Estimates, from a fitted model

For each compound: ML-estimated formation enthalpy [eV/atom]; ML-estimated bulk modulus K [GPa]; ML-estimated Debye temperature [K]
Ar3SnCo2Ir is -0.26 82 251
Cs2K3P7Sb2 is -0.48 16.2 178
W-Pd compound W0.9Pd3.1 is -0.08 229 323
Rh-Cd compound RhCd is -0.17 149 289
Hf-Zn compound HfZn13 is -0.15 91 324
H2NP is -0.07 11.5 308
calcium aluminum oxide (Ca3Al4O9) is -3.42 102 539
Mg4P is -0.33 46.8 406